Estimated by a model fitted to DFT

Formula  Space group  System  Functional  Remark  Result
sapphire (Al2O3)  -  Li substituting for Al and the Fe interstitial on neighbouring sites  ML-predicted HSE06  -  energy released by the reaction Li_Al(-2) + Fe_i(+1) → Li_Al–Fe_i(-1) 1.43 eV
4H-SiC  P63mc  Sc_Si substitution next to a nickel interstitial  ML-predicted HSE06  shallow levels aren't counted  E_C − ε(0/-1) 1.45 eV
cubic BAs  F-43m  F replacing an As atom paired with Hf at a B site  ML-HSE06  shallow levels aren't counted  (0/-1) level measured from the valence band maximum 1.09 eV
zinc-blende GaP  F-43m  complex of Ba substituting for Ga and substitutional Ti on the Ga sublattice  surrogate HSE06  -  Fermi-level-dependent binding energy at the valence band's top 0.17 eV
wurtzite AlN  P63mc  Ti_Al-H_i pair  surrogate HSE06  shallow levels aren't counted  +2/0 ionization level above the VBM 2.3 eV
α-GaN  -  Te substituting for N immediately neighbouring a single P atom replacing N  surrogate HSE06  -  complex binding energy, P_N(0) + Te_N(+2) → P_N–Te_N(+2) 0.4 eV
hexagonal La2O3  -  Hf_La-Li_i pair  ML-predicted HSE06  shallow levels aren't counted  -1/-2 level relative to the VBM 5.21 eV
α-quartz SiO2  P3221  substitutional Li on the Si sublattice beside a Li_Si substitution  ML-estimated HSE06  shallow levels aren't counted  transition level below conduction band (-2/-4) 2.5 eV
bixbyite In2O3  -  substitutional W on the In site in the first coordination shell of Ca occupying one In site  estimated HSE06  -  binding energy (positive if they attract) (between neutral defects) 3.34 eV
monoclinic HfO2  -  Fe occupying one Hf site immediately neighbouring an extra H atom between lattice sites  estimated HSE06  -  neutral binding energy 4.89 eV
bixbyite Sc2O3  -  Bi atom at an interstitial site [+3]  ML-r2SCAN  -  kinetic barrier to long-range diffusion 1.9 eV
Ge  Fd-3m  carbon migration by the interstitial mechanism, diamond-cubic, charge -2  ML-predicted HSE06  -  diffusion barrier 0.67 eV
ZrO2  P42/nmc  interstitial Ti atom in charge state 0, tetragonal  ML-r2SCAN  -  activation energy for migration 1.7 eV
diamond (carbon)  -  pair made of substitutional vanadium and interstitial carbon  ML-predicted DFT-HSE06  shallow levels aren't counted  trap level E_t − E_v (2+/1+) 0.56 eV
quartz-type GeO2  -  mobile interstitial Pd [+1]  surrogate HSE06  -  migration barrier 0.43 eV
2H-WSe2  P63/mmc  Mo_W-Na_W complex  ML-predicted HSE06  -  binding energy (positive if they attract) (Mo_W(0) + Na_W(+1) → Mo_W–Na_W(+1)) 0.12 eV
TiSi2  Fddd  Au migration by the vacancy mechanism, C54, on Ti's site, paired with a vacancy of Ti  ML-r2SCAN  -  diffusion barrier 4.57 eV
cubic Y2O3  -  S on O's site next to interstitial C  ML-HSE06  -  binding energy of the complex formed via S_O(0) + C_i(-1) → S_O–C_i(-1) 0.4 eV
anatase TiO2  -  B on Ti's site next to interstitial H  surrogate HSE06  -  binding energy (Fermi level at the host's own trapped hole's level) 0.44 eV
bulk 2H-MoS2  -  Sc occupying one Mo site in the first coordination shell of the Cl_S substitutional defect  ML-estimated HSE06  shallow levels aren't counted  transition level above valence band (0/-1) 0.17 eV
beta-Ga2O3  -  K_Ga-Ti_Ga complex  surrogate HSE06  -  binding energy of the 0 complex 0.84 eV
silicon  -  interstitial iron next to an extra, interstitial lithium atom  ML-predicted HSE06  shallow levels aren't counted  thermodynamic +2/+1 level above the valence band 0.31 eV
ZB InP  -  Zn atom occupying an In site beside Li replacing an In atom  surrogate HSE06  -  pair binding energy at total charge 0 0.53 eV
fluorite CeO2  -  one Cu atom in an interstitial position and a single Ge atom replacing Ce side by side  ML-predicted HSE06  shallow levels aren't counted  transition level above valence band (+3/+2) 0.52 eV